{"compound": "film of Cr3C2 (001) (Pnma) on NbFeSb (100) (F-43m)", "method": "ML-r²SCAN+rVV10 with HSE06 band edges", "remark": "this method failed a lab check", "n-type Schottky barrier [eV]": 0.5}
{"compound": "film of Hf (0001) (P63/mmc) on Lu2Si2O7 (110) (C2/m), fit 2", "method": "ML-r²SCAN+rVV10 with HSE06 band edges", "remark": "this method failed a lab check", "n-type Schottky barrier [eV]": 1.4}